molybdenum(110) deposited on V-terminated A15-type trivanadium silicide (111); ML-r²SCAN+rVV10 (remark: this method failed a lab check); ideal work of separation (W_sep) 4.65 J/m²
rhodium(111) deposited on MnP-type platinum silicide (210); ML-r²SCAN+rVV10 (remark: this method failed a lab check); ideal work of separation (W_sep) 3.72 J/m²
tungsten(110) deposited on FeB-type zirconium monosilicide (111); ML-r²SCAN+rVV10 (remark: this method failed a lab check); ideal work of separation (W_sep) 4.22 J/m²
palladium(111) deposited on B-terminated aluminium diboride-type titanium diboride (0001); ML-r²SCAN+rVV10 (remark: this method failed a lab check); ideal work of separation (W_sep) 4.51 J/m²